ML-r²SCAN+rVV10 predicts that SbSnI (P21/c) has a predicted energy band gap of 0.80 eV.